Output of a DFT surrogate for known or invented materials.

With ML-r2SCAN, we obtain for amorphous Y0.55Si0.4B0.05O0.616N0.723 (remark: a learned potential made the glass) a static dielectric constant of 15.5.
Calculations on amorphous Ge33As26Se41 with ML-r2SCAN (remark: a learned potential made the glass) yield a static dielectric constant of 14.5.
With ML-r2SCAN, we obtain for amorphous Se84Ti9La7 oxide (remark: a learned potential made the glass) a static dielectric constant of 11.3.
With ML-r2SCAN, we obtain for amorphous Hf82Cu18 oxynitride with 40% N (remark: a learned potential made the glass) a static dielectric constant of 23.3.
With ML-r2SCAN, we obtain for amorphous Sb69Se31 (remark: a learned potential made the glass) a static dielectric constant of 41.7.
Calculations on amorphous 46P2O5·54TiO2 with ML-r2SCAN (remark: a learned potential made the glass) yield a static dielectric constant of 10.4.
Calculations on amorphous Ge61As32Se7 with ML-r2SCAN (remark: a learned potential made the glass) yield a static dielectric constant of 22.2.
Calculations on amorphous 80ZrO2·13TiO2·7HfO2 with ML-r2SCAN (remark: a learned potential made the glass) yield a static dielectric constant of 24.2.